- triclinic LaYTa₂O₈ (space group P1̄): ML-r2SCAN effective mass (holes) 3.6 m₀
- non-crystalline 51.9MgO·23.8GeO2·8.1Ta2O5·16.2SnO2: ML-r2SCAN+rVV10 (remark: a learned potential made the glass) formation energy per atom (E_form) -2.48 eV per atom
- orthorhombic Sr₃V₃PbS₂ (space group Cmcm): ML-HSE06 estimated bandgap energy 0.00 eV
- monoclinic FeZnF₅ (space group C2/c): ML-r2SCAN+U (remark: without LO-TO splitting) top zone-centre optical mode 616 cm^-1
- interface of LaAlₓSc₁₋ₓO₃ (x = 0.75) with PbHfₓGe₁₋ₓO₃ (x = 0.5) (substrate: PrScO₃(001)): an ML model of a dielectric-dependent hybrid+SOC (remark: this method failed a lab check) VBO (LaAl₀.₇₅Sc₀.₂₅O₃ − PbHf₀.₅Ge₀.₅O₃) -0.79 eV
- monoclinic Zr₃AlCo₄RuAu₃ (space group C2), (112̄) face: ML-RPBE ΔE_C (RPBE) 1.58 eV
- melt-quenched amorphous Si₀.₅₂Ba₀.₃₉P₀.₀₉O₁.₆₅₅: ML-r2SCAN (remark: a learned potential made the glass) static dielectric constant 8.9
- melt-quenched amorphous Sn₀.₅₆Te₀.₂₉S₀.₁₅: ML-r2SCAN+rVV10 (remark: a learned potential made the glass) Young modulus 29.2 GPa
- amorphous La56Zr44 oxide: ML-r2SCAN+rVV10 (remark: a learned potential made the glass) formation energy per atom (E_form) -3.73 eV per atom
- trigonal Hf₅C₄Cl₂ (space group P3̄m1): ML-rev-vdW-DF2 ΔEf -1.24 eV per atom
- cubic Pd₃Ni₇ (space group Im3̄m): ML-r2SCAN plasma frequency 6.11 eV
- R-3m B6P(10-11) on P4/nmm AgLaOS(102): ML-r2SCAN+rVV10 with HSE06 band edges VBO (B₆P − AgLaOS) -0.11 eV